## Be9Zn3AgRhS14 (space group Pmmm)
ML-r²SCAN+SOC results
k-linear conduction-band spin-splitting coefficient: 0.0000 eV Å

## Sr2CuAu3Ga4 (space group P-4m2)
ML-DFT (r2SCAN) results
spectral position of the reflectivity minimum: 673 nm